Machine-learning estimates for materials that may not exist (not first-principles results):

[ML-DFT (r2SCAN)] cubic ytterbium calcium selenide Yb2CaSe4 [Fd-3m]: predicted smallest valence-to-conduction band separation at the same k-point = 0.36 eV
[ML-DFT (PBEsol)] monoclinic Mg2Si2As2Bi3H [P21]: predicted smallest valence-to-conduction band separation at the same k-point = 0.53 eV
[ML-hybrid DFT (HSE06)] RbNaGa2Te4 [C2/c]: predicted smallest valence-to-conduction band separation at the same k-point = 1.92 eV
[ML-hybrid DFT (HSE06)] orthorhombic B2H2N6 [Pmc21]: predicted smallest valence-to-conduction band separation at the same k-point = 5.12 eV
[ML-hybrid DFT (HSE06)] Ca3(BO3)(SiO3)(OH) [Cm]: predicted smallest valence-to-conduction band separation at the same k-point = 6.33 eV
[ML-r²SCAN+rVV10] triclinic C18H15FO3 [P-1]: predicted smallest valence-to-conduction band separation at the same k-point = 3.01 eV
[ML-r²SCAN+U] YFeSiO5 [C2/c]: predicted smallest valence-to-conduction band separation at the same k-point = 2.68 eV
[ML-r²SCAN+rVV10] trigonal HgPoCl6 [P-31c]: predicted smallest valence-to-conduction band separation at the same k-point = 3.20 eV